Values estimated by a neural network for materials that may not exist (not simulated directly):

[ML-r2SCAN+rVV10] monoclinic Cs₂LiTlI₆ (P2): hole eff. mass = 1.19 m_e
[ML-r2SCAN with HSE06 band edges] film of TaPd₂ on AlSb(001) (remark: this method failed a lab check): Φ_Bn = 0.99 eV
[ML-r2SCAN+U] BNbWO6 (Cc): bulk modulus K = 208 GPa
[ML-r²SCAN] TiGeAl (Fdd2): bulk modulus K = 121 GPa
[ML-HSE] triclinic Mg₂CrTa₂O₈ (P1̄): estimated energy gap = 2.87 eV
[ML-r²SCAN] amorphous Si₀.₆₁Te₀.₂S₀.₁₉ (remark: a learned potential made the glass): ε(0) = 10.8
[ML-r2SCAN with HSE06 band edges] film of PdSb₂ on Ge(111) (remark: this method failed a lab check): Φ_Bn = 0.70 eV
[ML-r2SCAN+rVV10 with HSE06 band edges] orthorhombic Sb₂S₃(100)/orthorhombic Bi₂S₃(100) heterostructure: VBO (Sb₂S₃ relative to Bi₂S₃) = 0.33 eV
[ML-r2SCAN+rVV10] cubic BeIn₂S₄ (Fd3̄m) (remark: without LO-TO splitting): highest optical phonon frequency at Γ = 496 cm⁻¹
[ML-HSE] MgZn2Cr3Sn3Te12 (P-6m2): estimated energy gap = 0.00 eV
[ML-HSE06 + SOC] In₀.₃₁₂₅Al₀.₆₈₇₅As₀.₉₃₇₅P₀.₀₆₂₅/InAs heterojunction grown on AlAs₀.₈₇₅P₀.₁₂₅(001) (remark: this method failed a lab check): CBO (InAs relative to In₀.₃₁₂₅Al₀.₆₈₇₅As₀.₉₃₇₅P₀.₀₆₂₅) = -0.86 eV
[ML-r2SCAN+rVV10] amorphous Zr37Ti33N30 oxide (remark: a learned potential made the glass): mass density ρ_m = 4.51 g/cc
[ML-HSE] triclinic Cs₂CdSe₃ (P1̄): estimated energy gap = 2.42 eV
[ML-r²SCAN] orthorhombic Ti₄Nb₄Ir₃Pd₃ (Pnma): bulk modulus K = 204 GPa
[ML-r²SCAN] cubic MoGe (P2₁3) (remark: without LO-TO splitting): highest optical phonon frequency at Γ = 290 cm⁻¹
[ML-r²SCAN] rhombohedral MgFeCo₂ (R3̄m): estimated energy gap = 0.00 eV